Surrogate-model predictions for materials that may not exist (not first-principles results):

When a SbOs gate electrode on a-Al2O3 is calculated with ML-r2SCAN (remark: a learned potential made the glass; this method failed a lab check), the EWF is 4.57 eV.
When Ta3Sc on amorphous ZrO2 with 7 O/nm² between them is calculated with ML-r2SCAN (remark: a learned potential made the glass; this method failed a lab check), the EWF is 3.63 eV.
When a MoNb gate electrode on a-HfO2 is calculated with ML-r2SCAN (remark: a learned potential made the glass; this method failed a lab check), the EWF is 3.78 eV.
We ran ML-r2SCAN on a crystalline NbZrC2 gate electrode on a-Al2O3, with 7 interfacial O atoms per nm² (remark: a learned potential made the glass; this method failed a lab check) and found that its EWF is 4.31 eV.
We ran ML-r2SCAN on crystalline AlTiTe2 on amorphous Al2O3 (remark: a learned potential made the glass; this method failed a lab check) and found that its EWF is 3.82 eV.
When a crystalline HfLaC2 gate electrode on a-HfO2 is calculated with ML-r2SCAN (remark: a learned potential made the glass; this method failed a lab check), the EWF is 3.47 eV.
When a largely disordered LaTa gate electrode on a-ZrO2, with 4.5 interfacial O atoms per nm² is calculated with ML-r2SCAN (remark: a learned potential made the glass; this method failed a lab check), the EWF is 3.43 eV.
We ran ML-r2SCAN on a La3Ti gate electrode on a-SiO2 (remark: a learned potential made the glass; this method failed a lab check) and found that its EWF is 3.13 eV.
We ran ML-r2SCAN on a CaLa gate electrode on a-SiO2 (remark: a learned potential made the glass; this method failed a lab check) and found that its EWF is 3.02 eV.
When Ni3Sn on amorphous HfO2 with 2 O/nm² between them is calculated with ML-r2SCAN (remark: a learned potential made the glass; this method failed a lab check), the EWF is 4.63 eV.
We ran ML-r2SCAN on crystalline TiCr on amorphous Al2O3 with 4.5 O/nm² between them (remark: a learned potential made the glass; this method failed a lab check) and found that its EWF is 3.79 eV.
When a crystalline AuMo gate electrode on a-HfO2, with 2 interfacial O atoms per nm² is calculated with ML-r2SCAN (remark: a learned potential made the glass; this method failed a lab check), the EWF is 4.73 eV.